P63/mmc Co(0001) on C2/c SrGeO3(10-1) by ML-r2SCAN+rVV10 => shortest distance across the interface 1.96 Å
Fm-3m LaTe(100) on P63/mmc WSe2(0001) by ML-r2SCAN+rVV10 => shortest distance across the interface 3.12 Å